These calculated values have been blurred a little, so none is exact

{"compound": "alpha-quartz SiO2", "space_group": "P3221", "system": "C on O's site next to Hf on Si's site", "method": "approximate HSE06", "pair binding energy (positive = bound) for neutral defects [eV]": -0.9}
{"compound": "monoclinic HfO2", "space_group": "P21/c", "system": "Ca on Hf's site next to N on O's site", "method": "approximate HSE06", "pair binding energy (positive = bound) for Ca(Hf)²⁻ + N(O)⁰ → (Ca(Hf)-N(O))²⁻ [eV]": -0.13}
{"compound": "4H-SiC", "space_group": "P63mc", "system": "Sc on Si's site next to a vacancy of C", "method": "approximate HSE06", "pair binding energy (positive = bound) for Sc(Si)⁻ + V(C)⁻ → (Sc(Si)-V(C))²⁻ [eV]": 2.42}
{"compound": "monoclinic ZrO2", "space_group": "P21/c", "system": "Al on Zr's site next to Sc on Zr's site", "method": "approximate HSE06", "remark": "the host may rearrange around Al_Zr–Sc_Zr(0)", "pair binding energy (positive = bound) for neutral defects [eV]": 0.99}
{"compound": "zinc blende GaP", "space_group": "No. 216", "system": "Zn(Ga)-Hᵢ complex", "method": "approximate HSE06", "pair binding energy (positive = bound) for Fermi level at the valence band maximum [eV]": 0.66}
{"compound": "hexagonal La₂O₃", "space_group": "No. 164", "system": "Hf(La)-Si(La) complex", "method": "approximate HSE06", "remark": "Hf_La–Si_La(-2) has rearranged away from the named sites; the host may rearrange around Hf_La–Si_La(-2)", "pair binding energy (positive = bound) for Hf(La)⁻ + Si(La)⁻ → (Hf(La)-Si(La))²⁻ [eV]": 0.98}
{"compound": "cubic CdTe", "system": "Cl(Te)-Ga(Cd) complex", "method": "approximate HSE06", "pair binding energy (positive = bound) for Fermi level at the conduction band minimum [eV]": 0.91}
{"compound": "beta-Ga₂O₃", "space_group": "No. 12", "system": "Be(Ga)-N(O) complex", "method": "approximate HSE06", "pair binding energy (positive = bound) for neutral defects [eV]": 0.99}